Values estimated by a neural network for materials that may not exist (not calculations):

We ran ML-r2SCAN with HSE06's shift on amorphous Si78B11Y6Al5 oxide (remark: a learned potential made the glass; this method failed a lab check) and found that its predicted optical band gap (Tauc) is 7.00 eV.

When amorphous Al0.52B0.48O1.5 is calculated with ML-r2SCAN with HSE06's shift (remark: a learned potential made the glass; this method failed a lab check), the predicted optical band gap (Tauc) is 6.65 eV.

When amorphous YAlCaOxNy (Y:Al:Ca = 45:41:14, O:N = 16:84) is calculated with ML-r2SCAN with HSE06's shift (remark: a learned potential made the glass; this method failed a lab check), the predicted optical band gap (Tauc) is 3.15 eV.

When amorphous Ta44Ba32W13Ti11 oxide is calculated with ML-r2SCAN with HSE06's shift (remark: a learned potential made the glass; this method failed a lab check), the predicted optical band gap (Tauc) is 4.58 eV.

We ran ML-r2SCAN with HSE06's shift on amorphous Al0.53B0.22Ba0.19Si0.06O1.44 (remark: a learned potential made the glass; this method failed a lab check) and found that its predicted optical band gap (Tauc) is 6.04 eV.

We ran ML-r2SCAN with HSE06's shift on amorphous Nb0.78Ba0.22O2.17 (remark: a learned potential made the glass; this method failed a lab check) and found that its predicted optical band gap (Tauc) is 4.35 eV.

We ran ML-r2SCAN with HSE06's shift on amorphous La0.52Bi0.48O1.5 (remark: a learned potential made the glass; this method failed a lab check) and found that its predicted optical band gap (Tauc) is 3.28 eV.

We ran ML-r2SCAN with HSE06's shift on amorphous SiAlBOxNy (Si:Al:B = 45:37:18, O:N = 82:18) (remark: a learned potential made the glass; this method failed a lab check) and found that its predicted optical band gap (Tauc) is 5.84 eV.

We ran ML-r2SCAN with HSE06's shift on amorphous Ge0.53Te0.12Se0.35 (remark: a learned potential made the glass; this method failed a lab check) and found that its predicted optical band gap (Tauc) is 0.56 eV.

We ran ML-r2SCAN with HSE06's shift on amorphous Hf89Ti7Te4 oxide (remark: a learned potential made the glass; this method failed a lab check) and found that its predicted optical band gap (Tauc) is 4.40 eV.

We ran ML-r2SCAN with HSE06's shift on amorphous SiLaOxNy (Si:La = 70:30, O:N = 67:33) (remark: a learned potential made the glass; this method failed a lab check) and found that its predicted optical band gap (Tauc) is 4.82 eV.

When amorphous Zr70Ni25Sr5 oxide is calculated with ML-r2SCAN with HSE06's shift (remark: a learned potential made the glass; this method failed a lab check), the predicted optical band gap (Tauc) is 4.76 eV.

When amorphous Si0.85Zr0.08Ba0.07O1.93 is calculated with ML-r2SCAN with HSE06's shift (remark: a learned potential made the glass; this method failed a lab check), the predicted optical band gap (Tauc) is 6.06 eV.

We ran ML-r2SCAN with HSE06's shift on amorphous P0.81Nb0.19O2.5 (remark: a learned potential made the glass; this method failed a lab check) and found that its predicted optical band gap (Tauc) is 4.37 eV.

When amorphous Si0.42Al0.39Zr0.19O1.805 is calculated with ML-r2SCAN with HSE06's shift (remark: a learned potential made the glass; this method failed a lab check), the predicted optical band gap (Tauc) is 5.70 eV.

When amorphous SiPOxNy (Si:P = 96:4, O:N = 92:8) is calculated with ML-r2SCAN with HSE06's shift (remark: a learned potential made the glass; this method failed a lab check), the predicted optical band gap (Tauc) is 6.85 eV.

We ran ML-r2SCAN with HSE06's shift on amorphous Ta0.41Ti0.38Bi0.21O2.1 (remark: a learned potential made the glass; this method failed a lab check) and found that its predicted optical band gap (Tauc) is 4.04 eV.

We ran ML-r2SCAN with HSE06's shift on amorphous Si0.76W0.17Mg0.07O2.1 (remark: a learned potential made the glass; this method failed a lab check) and found that its predicted optical band gap (Tauc) is 4.66 eV.

When amorphous Si0.84Ca0.08Al0.08O1.88 is calculated with ML-r2SCAN with HSE06's shift (remark: a learned potential made the glass; this method failed a lab check), the predicted optical band gap (Tauc) is 7.19 eV.

When amorphous Ge0.4Ti0.34Si0.17Ta0.09O2.045 is calculated with ML-r2SCAN with HSE06's shift (remark: a learned potential made the glass; this method failed a lab check), the predicted optical band gap (Tauc) is 4.65 eV.

We ran ML-r2SCAN with HSE06's shift on amorphous Pb0.79Ta0.21O1.315 (remark: a learned potential made the glass; this method failed a lab check) and found that its predicted optical band gap (Tauc) is 3.05 eV.

When amorphous SiPBOxNy (Si:P:B = 51:27:22, O:N = 59:41) is calculated with ML-r2SCAN with HSE06's shift (remark: a learned potential made the glass; this method failed a lab check), the predicted optical band gap (Tauc) is 5.29 eV.

We ran ML-r2SCAN with HSE06's shift on amorphous B0.52Si0.3Pb0.18O1.56 (remark: a learned potential made the glass; this method failed a lab check) and found that its predicted optical band gap (Tauc) is 5.17 eV.

We ran ML-r2SCAN with HSE06's shift on amorphous Zr0.6Zn0.26Nb0.14O1.81 (remark: a learned potential made the glass; this method failed a lab check) and found that its predicted optical band gap (Tauc) is 4.52 eV.